At the ML-HSE06 + spin-orbit coupling level, an In$_x$Ga$_{1-x}$As (x = 0.5625)/In$_{0.125}$Al$_{0.5625}$Ga$_{0.3125}$As$_{0.375}$Sb$_{0.625}$ heterostructure grown on In$_{0.4375}$Ga$_{0.5625}$As(001) (remark: this method failed a lab check) shows a hole barrier from the first layer into the second of -0.35 eV. At the ML-HSE06 + spin-orbit coupling level, an InAs/MgSe heterostructure grown on InP(110) (remark: this method failed a lab check) shows an electron barrier from the first layer into the second of 1.13 eV. According to ML-DFT-r2SCAN, a neutral S vacancy in NaAmP2S6 (P-1) (S-rich) has a formation energy of 0.77 eV. According to ML-HSE06 + spin-orbit coupling, a CdS$_{1-x}$Te$_x$ (x = 0.625)/CdTe heterostructure grown on CdTe(110) (remark: this method failed a lab check) has an electron barrier from the first layer into the second of 0.49 eV. At the ML-DFT-r2SCAN level, Fe$_6$Ta$_2$Ti$_9$Zr (P-4m2, tetragonal) shows a plasma frequency of 2.98 eV. According to ML-r²SCAN+rVV10, the (102) Na$_2$S$_2$Sb$_2$SeTe surface (P-1, triclinic) has a surface energy of 0.30 J/m2. At the ML-DFT-r2SCAN level, FeNbOsSb$_2$Ta (Pmm2, orthorhombic) shows a mean electron effective mass of 0.43 m_e. According to ML-r²SCAN+rVV10, Ge$_2$La$_6$Se$_3$Si (C2/m, monoclinic) has a shear modulus of 36.8 GPa. According to ML-DFT-r2SCAN, largely disordered LuCa/ZrO$_2$ (remark: a learned potential made the glass; this method failed a lab check) has an effective work function of 3.47 eV. According to ML-DFT-HSE06, antisite thallium on the tellurium sublattice (TlTe) in SrTe$_2$Tl$_2$ (P-3m1, trigonal) (remark: further charges may be stable) has a transition level above valence band (+1/0) of 0.48 eV. At the ML-DFT-HSE06 level, the (010) O$_{12}$Sn$_4$TiZr$_3$ surface (C2, monoclinic) (from the bulk band edges) shows an ionization energy of 5.57 eV. At the ML-r²SCAN+rVV10 level, glassy zinc gallium germanium indium oxide (Ga/(Zn+Ga+Ge+In) = 0.32, Ge/(Zn+Ga+Ge+In) = 0.16, In/(Zn+Ga+Ge+In) = 0.16) (remark: a learned potential made the glass) shows a Young's modulus of 95 GPa. According to ML-r²SCAN and r²SCAN+rVV10, Bi$_2$PbSe$_4$ (R-3m, rhombohedral) has a static dielectric constant of 78. According to an ML model of a dielectric-dependent hybrid + spin-orbit coupling, a β-Ga$_2$O$_3$/β-AlIn$_x$Ga$_{1-x}$O$_3$ (x = 0.25) heterostructure grown on β-AlGaO$_3$(001) (remark: this method failed a lab check) has a hole barrier from the first layer into the second of 0.09 eV. At the ML-DFT-r2SCAN level, Cu$_{15}$Si$_4$ (I-43d, cubic) shows a mean linear thermal expansion at 300 K of 15.9 ppm/K. According to ML-DFT-r2SCAN, La3TaO7 (Cmcm) (at 300 K) has an isotopically pure lattice thermal conductivity of 2.37 W/(m K).